Output of a DFT surrogate for real and hypothetical materials:

When glassy Ag29Te40S31 (at.%) is calculated with ML-r2SCAN+rVV10 (remark: a learned potential made the glass), the formation energy is 0.04 eV/atom.

When amorphous Al13Te87 is calculated with ML-r2SCAN+rVV10 (remark: a learned potential made the glass), the formation energy is -0.03 eV/atom.

When amorphous Ga14Ge44Sb11Te31 is calculated with ML-r2SCAN+rVV10 (remark: a learned potential made the glass), the formation energy is 0.02 eV/atom.

When glassy Al2O3–MgO–P2O5 (52.5 mol% Al2O3, 33.3 mol% MgO, 14.2 mol% P2O5) is calculated with ML-r2SCAN+rVV10 (remark: a learned potential made the glass), the formation energy is -3.04 eV/atom.